# A fitted model's guesses for possibly hypothetical materials

We ran ML-r2SCAN, with HSE06's ε∞ on Er2SiGe3O11 [R-3] and found that its static k value is 12.7.

When the orthorhombic perovskite-structured LaInO3(010)–Cu(001) interface is calculated with ML-r2SCAN+rVV10 with HSE06 band edges, the barrier height ΦBn is 2.00 eV.

We ran ML-HSE06 + spin-orbit coupling on the junction between InAs0.125P0.875 and AlAs0.625P0.375 (substrate: GaAs0.5Sb0.5(001)) (remark: this method failed a lab check) and found that its conduction-band offset (AlAs0.625P0.375 minus InAs0.125P0.875) is 0.21 eV.

We ran ML-r2SCAN with HSE06 band edges on lanthanum at the strontium position in trigonal Cu2Mg2Sr3As4 [P-3m1] (optimal growth conditions for forming the defect) (remark: further charges may be stable) and found that its formation energy (EF = Eg/2) is 0.75 eV.

We ran ML-r²SCAN on hexagonal V2NP [P63/mmc] and found that its G is 140 GPa.

When 1L Bi2Se3 supported on Co(0001) is calculated with ML-r2SCAN+rVV10, the unrelaxed separation energy per unit area is 1.94 J/m^2.

We ran ML-r2SCAN+rVV10 with HSE06 band edges on a MgTe(11-20) [P63mc]/CsH(100) [Fm-3m] heterostructure, coincidence cell 2 and found that its valence-band offset (MgTe minus CsH) is -0.30 eV.

We ran ML-r2SCAN+rVV10 on amorphous arsenic-tellurium-selenium (28 at.% As, 67 at.% Te and 5 at.% Se) (remark: a learned potential made the glass) and found that its ΔE_form is 0.12 eV/atom.

We ran ML-r2SCAN+rVV10 on monoclinic AgRbSiTe3 [C2/m] and found that its static k value is 10.2.

When cubic YLiRb2F6 [Fm-3m] is calculated with ML-r²SCAN, the electron band mass is 0.56 m_0.

We ran ML-r2SCAN with hybrid band edges on B0.8Hf0.2O0.97N0.42 on a 4H-SiC substrate (remark: a learned potential made the glass; this method failed a lab check) and found that its electron tunneling barrier is 2.27 eV.

We ran ML-r2SCAN on a learned potential's paths on yttrium vacancy diffusion in monoclinic SnAgYS3 [C2/m] (ion charge: 1, path: the easiest) and found that its diffusion barrier is 1.57 eV.

When Ru3Sr on amorphous ZrO2 is calculated with ML-r²SCAN (remark: a learned potential made the glass), the unrelaxed interfacial separation energy per unit area is 2.42 J/m^2.

When the TiO2(101) (rutile type)–Pt(001) interface is calculated with ML-r2SCAN+rVV10 with HSE06 band edges, the barrier height ΦBn is 0.95 eV.

When NbPd3(001) [I4/mmm] deposited on Si3N4(10-10) [P63/m] is calculated with ML-r2SCAN+rVV10 (remark: this method failed a lab check), the work of separation W_sep is 3.39 J/m^2.

When Ca7YHfCd5 [Cmmm] is calculated with ML-r²SCAN, the bulk modulus K is 33.6 GPa.

When crystalline NbC on amorphous HfO2 with 2 O/nm² between them is calculated with ML-r²SCAN (remark: a learned potential made the glass; this method failed a lab check), the effective workfunction Φ_eff is 5.02 eV.

We ran ML-r2SCAN+rVV10 with HSE06 band edges on monolayer PbI2 on Bi(01-12) (remark: this method failed a lab check) and found that its barrier height ΦBn is -0.09 eV.

We ran ML-r²SCAN on a ScNiSi/CdS(0001) stack and found that its interfacial energy is -0.81 J/m^2.

When Sr2BiTe3PSe9 [P1] is calculated with ML-r2SCAN+rVV10, the E_f is -0.68 eV/atom.

We ran ML-r2SCAN with HSE06 band edges on oxygen at the fluorine position in triclinic C12H6F4 [P-1] (remark: further charges may be stable) and found that its charge-state transition level (+1/0) referenced to the VBM is 0.13 eV.

When a neutral carbon vacancy in triclinic Bi2Nb15C6N3 [P-1] (C-rich chemical potentials) is calculated with ML-r²SCAN, the ΔEf is 1.83 eV.

We ran ML-DFT-LDA on Hf2Sc2Ga4Pt2Au3 [P4/nmm] and found that its predicted bandgap energy is 0.00 eV.

When the (1-11) face of triclinic AlAuF6 [P-1] (from the bulk band edges) is calculated with ML-r2SCAN+U, the valence band maximum below the vacuum level is 10.05 eV.

When the junction between InP and ZnS (substrate: AlAs0.6875P0.3125(110)) is calculated with ML-HSE06 + spin-orbit coupling (remark: this method failed a lab check), the conduction-band offset (ZnS minus InP) is 0.34 eV.

When crystalline Re3W deposited on HfO2 is calculated with ML-r²SCAN (remark: a learned potential made the glass), the unrelaxed interfacial separation energy per unit area is 2.43 J/m^2.

We ran ML-r²SCAN on triclinic TlSrCs3P2O8 [P-1] and found that its bulk modulus K is 31.9 GPa.

We ran ML-r²SCAN on a neutral rhodium vacancy in tetragonal Rh2HfSi2 [I4/mmm] (Rh-rich chemical potentials) and found that its ΔEf is 2.21 eV.

When mercury in palladium at 400 K is calculated with ML-r²SCAN, the GB segregation free energy is -0.26 eV.

When trigonal Rh2Cu13BeSe [P31m] is calculated with ML-r²SCAN, the plasma frequency is 3.88 eV.

When Cmcm YGe(001) on Fm-3m Li2O(111) is calculated with ML-r2SCAN+rVV10 with HSE06 band edges (remark: this method failed a lab check), the barrier height ΦBn is 2.96 eV.

When hexagonal Bi3SnNi3CuO9 [P63mc] (evaluated at temperature T = 300 K) is calculated with ML-r2SCAN+rVV10, the lattice thermal conductivity without isotope scattering is 2.28 W m-1 K-1.